Machine-learning estimates, not calculations

formula	functional	remark	ideal work of separation [J m-2]
Fm-3m YSe(100) on Fm-3m LiH(100)	surrogate r2SCAN+rVV10	this method failed a lab check: work of separation	0.35